# A fitted model's guesses (not simulated directly)

[ML-r²SCAN+D3] amorphous As35Ga15Se50 (remark: a learned potential made the glass): formation energy per atom = -0.20 eV/atom
[ML-r2SCAN] Tl2Co(TeO4)2·6H2O (P21/c): hole effective mass mh* = 21.0 m0
[ML-r²SCAN+U] LiFeAsO4 (Fdd2) (remark: without LO-TO splitting): highest-frequency Γ mode without LO–TO splitting = 851 1/cm
[ML-r²SCAN+rVV10] monolayer PdSe2 on TaS2: unrelaxed work of adhesion = 0.31 J/m^2